Properties predicted by machine learning.

With ML-r2SCAN with HSE06 band edges, we obtain for a Si self-interstitial (Siᵢ) in SiTe₃ in P4₁ (remark: further charges may be stable) a (0/+) donor level above the valence band of 0.83 eV.

Calculations on dibarium stannate in Pbam with ML-HSE06, on the structure from r2SCAN yield an ε_∞ (HSE06) of 3.80.